Machine-learning estimates, not calculations

{"compound": "Pd(001)/PdSi(111) interface", "method": "ML-estimated r2SCAN+rVV10", "remark": "this method has passed no lab check, and failed one on pairs that react", "work of separation [J m-2]": 4.05}
{"compound": "cubic CoAl(110) with an α-V3S(100) overlayer", "method": "ML-estimated r2SCAN+rVV10", "work of separation [J m-2]": 3.46}
{"compound": "cubic GaP(111)B with a cubic C(111) overlayer", "method": "ML-estimated r2SCAN+rVV10", "work of separation [J m-2]": 3.76}
{"compound": "P4/nmm SrHCl(001) on P63/mmc WSe2(0001)", "method": "ML-estimated r2SCAN+rVV10", "work of separation [J m-2]": 0.16}
{"compound": "cubic CsAu(110) with a hexagonal YGa2(0001) overlayer", "method": "ML-estimated r2SCAN+rVV10", "remark": "this method failed a lab check: work of separation", "work of separation [J m-2]": 1.29}
{"compound": "cubic Ir(110) with a hexagonal Ru2B3(10-10) overlayer", "method": "ML-estimated r2SCAN+rVV10", "work of separation [J m-2]": 4.87}
{"compound": "Fm-3m Ag(111) on I4/mcm Hf2Ge(112)", "method": "ML-estimated r2SCAN+rVV10", "work of separation [J m-2]": 2.46}
{"compound": "Pnma Ni2Ge(100) on P6/mmm YGa2(10-11)", "method": "ML-estimated r2SCAN+rVV10", "work of separation [J m-2]": 2.6}
{"compound": "F-43m CuI(110) on P4/nmm NdOCl(001)", "method": "ML-estimated r2SCAN+rVV10", "work of separation [J m-2]": 0.21}
{"compound": "P4/nmm BaHfN2(001) on F-43m TiCoSb(100)", "method": "ML-estimated r2SCAN+rVV10", "work of separation [J m-2]": 1.74}
{"compound": "Pd(001)/ReO3(110) interface", "method": "ML-estimated r2SCAN+rVV10", "remark": "this method has passed no lab check, and failed one on pairs that react", "work of separation [J m-2]": 0.9}
{"compound": "ε-GaSe(0001) with a C11b TaNi2(001) overlayer", "method": "ML-estimated r2SCAN+rVV10", "remark": "this method failed a lab check: work of separation", "work of separation [J m-2]": 1.24}
{"compound": "tetragonal Ti5Te4(110) with a tetragonal Hf2Ge(211) overlayer", "method": "ML-estimated r2SCAN+rVV10", "work of separation [J m-2]": 1.53}
{"compound": "B2 YbIn(110) with a tetragonal MnIr(112) overlayer", "method": "ML-estimated r2SCAN+rVV10", "work of separation [J m-2]": 3.36}
{"compound": "body-centered cubic Mo(111) with a CsCl-type TiRe(111) overlayer", "method": "ML-estimated r2SCAN+rVV10", "work of separation [J m-2]": 7.94}
{"compound": "hexagonal WN(10-12) with a tetragonal Pt2Si(100) overlayer", "method": "ML-estimated r2SCAN+rVV10", "work of separation [J m-2]": 3.81}